Surrogate-model predictions

A copper interstitial beside a chlorine atom occupying an oxygen site in rutile TiO2 was studied in surrogate HSE06, where its charge-conserving binding energy for Cl_O(+1) + Cu_i(0) → Cl_O–Cu_i(+1) equals 0.11 eV.
Al on Ga's site next to F on Sb's site in zinc-blende GaSb was studied in ML-HSE06, where its binding energy of the 0 complex equals 0.55 eV.
Ta on Zr's site next to a vacancy of Zr in zircon, ZrSiO4 was studied in surrogate HSE06, where its fixed-charge binding energy for Ta_Zr(0) + v_Zr(-4) → Ta_Zr–v_Zr(-4) equals 0.22 eV.
Within estimated HSE06, a complex of one K atom in place of a host In atom and one Ga atom in place of a host Zn atom at nearest-neighbour separation in InGaZnO4 (P2/m) (an ordered alloy) is found to have an energy gain upon Ga_Zn(+1) + K_In(-2) → Ga_Zn–K_In(-1) of 0.69 eV.
Within ML-estimated HSE06, a complex of Cd substituting for Zr and Zn at a site normally held by Hf at nearest-neighbour separation in HfZrO4 (Pc) (an ordered alloy) is found to have a reaction energy gain for Cd_Zr(+1) + Zn_Hf(+1) → Cd_Zr–Zn_Hf(+2) of 0.69 eV.
Within ML-estimated HSE06, P on O's site next to interstitial Be in wurtzite ZnO is found to have a binding energy associated with P_O(0) + Be_i(+2) → P_O–Be_i(+2) of 0.43 eV.
A complex of the Cl_i defect and a single P atom replacing Be at nearest-neighbour separation in bromellite (BeO) was studied in ML-HSE06, where its binding energy evaluated at the valence band's top equals -2.72 eV.
Al on Ga's site next to Sb on Ga's site in zinc-blende GaAs was studied in surrogate HSE06, where its defect-pair binding energy for Al_Ga(0) + Sb_Ga(+2) → Al_Ga–Sb_Ga(+2) equals -0.02 eV.
Within ML-estimated HSE06, Cl on S's site next to interstitial N in molybdenite (MoS2) (P63/mmc) is found to have a E_B (neutral) of 0.95 eV.
Interstitial C next to interstitial Na in α-quartz SiO2 was studied in surrogate HSE06, where its binding energy evaluated at mid-gap equals 0.48 eV.
Within ML-estimated HSE06, a vacancy on the Al sublattice paired with the Zn_Al substitutional defect at nearest-neighbour distance in theta-Al2O3 is found to have a binding energy (positive if they attract) (Zn_Al(-1) + v_Al(0) → Zn_Al–v_Al(-1)) of 0.11 eV.
A complex of the Mg-on-Zr substitution and the Lu_Zr substitutional defect at nearest-neighbour separation in monoclinic ZrO2 was studied in ML-predicted HSE06, where its stabilization energy of the pair in Lu_Zr(-1) + Mg_Zr(-2) → Lu_Zr–Mg_Zr(-3) equals -0.27 eV.